{"formula": "rhombohedral AlFe₂Co", "sg": "R3̄m, No. 166", "case": "(112̄6)-oriented surface", "xc": "ML-r²SCAN", "work function Φ [eV]": 4.23}
{"formula": "Mn2Ni16Sn3B3", "sg": "P1", "case": "(111) surface", "xc": "ML-r²SCAN", "work function Φ [eV]": 4.57}